Estimated by a model fitted to DFT

The 1NN complex of the W_Zr substitutional defect with Sc substituting for Zr in HfZrO4 (Pc) (an ordered alloy) was studied in ML-estimated HSE06, where its energy released by the reaction Sc_Zr(-1) + W_Zr(-3) → Sc_Zr–W_Zr(-4) equals -0.29 eV.
The Y_Hf-Mn_i complex in polar orthorhombic HfO2 was studied in estimated HSE06, where its binding energy (positive if they attract) (Y_Hf(-1) + Mn_i(+2) → Y_Hf–Mn_i(+1)) equals 0.55 eV.